At the ML-r²SCAN level, RbCuCl2F (P4/mbm) shows an energy distance to the next-lowest conduction band with the same spin orientation of 0.02 eV.

At the ML-r2SCAN+U level, Pu2CsF8 (C2/m, no. 12) shows a D(EF) of 0.75 per eV per atom.

According to ML-r2SCAN+rVV10, C11H16O6 (P21, no. 4) has a density-of-states mass of conduction electrons of 8.4 m_e.

According to ML-r²SCAN, Ca4MgSc2Sn7Pd2 (I4/mmm) has a plasma frequency along the direction where it is lowest of 1.87 eV.